ML-r2SCAN predicts that IrAsSr4 (space group Cmcm) has a plasma frequency of 1.8 eV.
ML-r2SCAN predicts that ZrNb2GeC2 (space group P6_3/mmc) has a plasma energy in r2SCAN of 4.2 eV.
ML-r2SCAN predicts that In27Ni9Sb4Ir6Pt2 (space group Cmmm) has a plasma frequency of 3.3 eV.
ML-r2SCAN predicts that Hf2Ta3Ge4 (space group P2_1/c) has a plasma frequency of 3.3 eV.
ML-r2SCAN predicts that GeGa4 (space group Cmcm) has a plasma frequency of 7.8 eV.
ML-r2SCAN gives Gd3Mg2Ga5Si2Ni12 (space group Im-3m) a plasma frequency of 3.2 eV.
ML-r2SCAN predicts that SrLaNi2As2 (space group P-3m1) has a plasma frequency of 3.3 eV.
ML-r2SCAN predicts that TiMnSi (space group Pnma) has a plasma frequency of 1.5 eV.
ML-r2SCAN predicts that V2IrPd2Pt (space group Pmc2_1) has a plasma frequency of 2.5 eV.
ML-r2SCAN+rVV10 gives AgGeTeSe (space group P4mm) a plasma frequency of 5.0 eV.
ML-r2SCAN gives Hf4NbC5 (space group R-3m) a plasma frequency of 4.1 eV.
ML-r2SCAN, from the Fermi surface gives GaSi (space group P-3m1) a mean plasma frequency of 3.1 eV.